A fitted model's guesses for possibly hypothetical materials (not calculations).

1. BO3PRa3 (space group P6_3/mmc, No. 194), B vacancy (V_B), growth conditions giving the lowest defect formation energy: ML-r2SCAN with HSE06 band edges (remark: further charges may be stable) ΔHf (EF = E_VBM + Eg/2) 3.65 eV
2. Bi2Mg2Se5 (space group P-3m1, No. 164), Mg-on-Bi antisite defect (Mg_Bi): ML-HSE06 hybrid DFT (remark: further charges may be stable) charge-state transition level (0/1−) referenced to the VBM 0.01 eV